Surrogate-model predictions

hafnium dioxide (HfO<sub>2</sub>) (Pca2<sub>1</sub>, No. 29), Ni<sub>i</sub>–W<sub>Hf</sub> center by ML-HSE -> binding energy (positive if they attract) (Fermi level at mid-gap) 0.46 eV
3C-carborundum, F<sub>i</sub>–Va<sub>C</sub> center by ML-HSE -> binding energy (positive if they attract) (Fermi level at the conduction band's bottom) 1.95 eV